Surrogate-model predictions

{"compound": "Fd-3m LuIr2(100) on Imm2 Cu2GeTe3(101)", "method": "ML-r2SCAN+rVV10", "interface separation energy [J/m2]": 2.9}
{"compound": "ScB2(11-20) on ZnAs(001)", "method": "ML-r2SCAN+rVV10", "remark": "this method failed a lab check: work of separation", "interface separation energy [J/m2]": 2.4}
{"compound": "C2/m Lu2Si2O7(110) on F-43m BP(110)", "method": "ML-r2SCAN+rVV10", "interface separation energy [J/m2]": 0.8}
{"compound": "Tl(0001) on Au(100)", "method": "ML-r2SCAN+rVV10", "interface separation energy [J/m2]": 1.8}